BaSr3In2Bi2Se10 (P21/c, No. 14) by ML-r2SCAN shifted to the HSE06 gap with spin–orbit coupling => direct absorption onset at α = 1 μm⁻¹ 1.59 eV
Ba2AsAt (R-3m, No. 166) by ML-r2SCAN+rVV10 shifted to the HSE06 gap => direct absorption onset at α = 1 μm⁻¹ 1.82 eV
Cs2Hg2CoS4 (Fmmm, No. 69) by ML-r2SCAN shifted to the HSE06 gap => direct absorption onset at α = 1 μm⁻¹ 2.98 eV
PoSeO (P21/m, No. 11) by ML-r2SCAN shifted to the HSE06 gap with spin–orbit coupling => direct absorption onset at α = 1 μm⁻¹ 1.07 eV
C14Rb15FN4O4 (P-1) by ML-r2SCAN+rVV10 shifted to the HSE06 gap => direct absorption onset at α = 1 μm⁻¹ 3.27 eV
CsFr4F5 (Immm, No. 71) by ML-r2SCAN+rVV10 shifted to the HSE06 gap => direct absorption onset at α = 1 μm⁻¹ 6.70 eV
C7H5ClN2 (P21/c, No. 14) by ML-r2SCAN+rVV10 shifted to the HSE06 gap => direct absorption onset at α = 1 μm⁻¹ 3.64 eV
RbKMg2P2 (P4mm) by ML-r2SCAN+rVV10 shifted to the HSE06 gap => direct absorption onset at α = 1 μm⁻¹ 2.44 eV
C26H26Br2N4O2 (P-1, No. 2) by ML-r2SCAN+rVV10 shifted to the HSE06 gap => direct absorption onset at α = 1 μm⁻¹ 3.46 eV
NbO(AsO4) (Pnma, No. 62) by ML-r2SCAN shifted to the HSE06 gap => direct absorption onset at α = 1 μm⁻¹ 4.48 eV
MgRuBr6 (Cmce, No. 64) by ML-r2SCAN+rVV10 shifted to the HSE06 gap => direct absorption onset at α = 1 μm⁻¹ 1.67 eV
C6H6Pu2N2O (P-1) by ML-r2SCAN+rVV10 shifted to the HSE06 gap => direct absorption onset at α = 1 μm⁻¹ 2.32 eV
Sr2Y2CuRhO8 (Pnma) by ML-r2SCAN shifted to the HSE06 gap => direct absorption onset at α = 1 μm⁻¹ 1.44 eV
Mg4O(VO4)2 (Pbcm) by ML-r2SCAN shifted to the HSE06 gap => direct absorption onset at α = 1 μm⁻¹ 4.40 eV
KYbV2O7 (P21/c) by ML-r2SCAN shifted to the HSE06 gap => direct absorption onset at α = 1 μm⁻¹ 4.32 eV
Fr3BrF2 (Immm) by ML-r2SCAN+rVV10 shifted to the HSE06 gap => direct absorption onset at α = 1 μm⁻¹ 5.39 eV